Estimates for ideal, clean interfaces

| Formula | Method | Remark | Result |
|---|---|---|---|
| IrO2(100) (P42/mnm) on top of CuAlS2(101) (I-42d) | ML-predicted r²SCAN+rVV10 | this method failed a lab check: work of separation | work of separation per unit area 1.58 J/m2 |
| CaZrO3(001) (Pnma) on top of BaZrO3(110) (Pm-3m) | ML-predicted r²SCAN+rVV10 | - | work of separation per unit area 3.05 J/m2 |
| PbZrO3(001) (Pbam) on top of ZnFe2O4(100) (Fd-3m) | ML-predicted r²SCAN+rVV10 | - | work of separation per unit area 2.02 J/m2 |
| MgAl2O4(111) (Fd-3m) on top of Ta2O5(100) (C2/c) | ML-predicted r²SCAN+rVV10 | - | work of separation per unit area 2.04 J/m2 |
| Pt(111) bonded to IrO2(100) | ML-predicted r²SCAN+rVV10 | this method has passed no lab check, and failed one on pairs that react | interface separation energy 2.5 J/m2 |
| Ti8C5(01-15) (R-3m) on top of LuPd(100) (Pm-3m) | ML-predicted r²SCAN+rVV10 | - | work of separation per unit area 2.96 J/m2 |
| Na(110) (Im-3m) on top of MgF2(110) (P42/mnm) | ML-predicted r²SCAN+rVV10 | this method failed a lab check: work of separation | work of separation per unit area 0.57 J/m2 |
| ZrMo2O8(20-1) (C2/c) on top of NaYS2(0001) (R-3m) | ML-predicted r²SCAN+rVV10 | - | work of separation per unit area 0.51 J/m2 |
| HgCdTe2(100) (P-4m2) [zincblende (110)] on top of AgScO2(01-12) (R-3m) | ML-predicted r²SCAN+rVV10 | - | work of separation per unit area 0.64 J/m2 |
| Im-3m K(100) on Pm-3m TiTc(100) | ML-predicted r²SCAN+rVV10 | - | work of separation per unit area 1.08 J/m2 |
| NiSb(0001) (P63/mmc) on top of YCuO2(10-10) (P63/mmc) | ML-predicted r²SCAN+rVV10 | this method failed a lab check: work of separation | work of separation per unit area 1.66 J/m2 |
| Ir4Si5(10-1) (P21/m) on top of Pt3Ge2(001) (Pnma) | ML-predicted r²SCAN+rVV10 | - | work of separation per unit area 2.25 J/m2 |
| ScPd3(111) (Pm-3m) on top of AlGaN2(100) (Pmc21) [wurtzite (11-20)] | ML-predicted r²SCAN+rVV10 | this method failed a lab check: work of separation | work of separation per unit area 2.22 J/m2 |
| V(100) (Im-3m) on top of TaN(11-20) (P-62m) | ML-predicted r²SCAN+rVV10 | - | work of separation per unit area 5.27 J/m2 |
| Tc(10-10) (P63/mmc) on top of RhSi(110) (P213) | ML-predicted r²SCAN+rVV10 | - | work of separation per unit area 3.93 J/m2 |
| TiAl(110) (P4/mmm) on top of Ni(100) (Fm-3m) | ML-predicted r²SCAN+rVV10 | - | work of separation per unit area 4.93 J/m2 |
| PaAs(100) (Fm-3m) on top of Co2AlSi2(01-11) (P-3m1) | ML-predicted r²SCAN+rVV10 | - | work of separation per unit area 2.28 J/m2 |
| SrPd5(0001) (P6/mmm) on top of ZrSe3(001) (P21/m) | ML-predicted r²SCAN+rVV10 | this method failed a lab check: work of separation | work of separation per unit area 1.57 J/m2 |
| Fm-3m NiSi2(111) on R-3m NaScO2(0001) | ML-predicted r²SCAN+rVV10 | this method failed a lab check: work of separation | work of separation per unit area 0.56 J/m2 |
| Fe3C(010) (Pnma) on top of CoSn(0001) (P6/mmm) | ML-predicted r²SCAN+rVV10 | - | work of separation per unit area 4.65 J/m2 |
| Cd(10-10) (P63/mmc) on top of Ir(111) (Fm-3m) | ML-predicted r²SCAN+rVV10 | - | work of separation per unit area 3 J/m2 |
| LaZn(110) (Pm-3m) on top of BaWO4(112) (I41/a) | ML-predicted r²SCAN+rVV10 | this method failed a lab check: work of separation | work of separation per unit area 1.02 J/m2 |
| PtSe2(0001) (P-3m1) on top of Nb5Te4(110) (I4/m) | ML-predicted r²SCAN+rVV10 | - | work of separation per unit area 0.43 J/m2 |
| V3B4(001) (Immm) on top of Fe3Al(111) (Fm-3m) | ML-predicted r²SCAN+rVV10 | - | work of separation per unit area 5.41 J/m2 |
| PdTe(0001) (P63/mmc) on top of KDyS2(0001) (R-3m) | ML-predicted r²SCAN+rVV10 | this method failed a lab check: work of separation | work of separation per unit area 0.43 J/m2 |
| Cr3Si(110) (Pm-3n) on top of TiB2(10-11) (P6/mmm) | ML-predicted r²SCAN+rVV10 | - | work of separation per unit area 4.74 J/m2 |
| Ccce AuSn4(001) on P-6m2 MoP(0001) | ML-predicted r²SCAN+rVV10 | - | work of separation per unit area 3.16 J/m2 |
| TiAl(101) (P4/mmm) on top of Hf2S(0001) (P63/mmc) | ML-predicted r²SCAN+rVV10 | - | work of separation per unit area 3.65 J/m2 |
| I-42m NiSi3P4(102) on F-43m BeS(110) | ML-predicted r²SCAN+rVV10 | - | work of separation per unit area 0.25 J/m2 |
| PdCu3(110) (Pm-3m) on top of Pt(100) (Fm-3m) | ML-predicted r²SCAN+rVV10 | - | work of separation per unit area 3.98 J/m2 |
| ZrN(100) (Fm-3m) on top of HfO2(001) (P42/nmc) | ML-predicted r²SCAN+rVV10 | this method failed a lab check: work of separation | work of separation per unit area 2.01 J/m2 |
| Zn(0001) bonded to BaSO4(100) | ML-predicted r²SCAN+rVV10 | this method failed a lab check: a work of adhesion's change between two substrates | interface separation energy 0.33 J/m2 |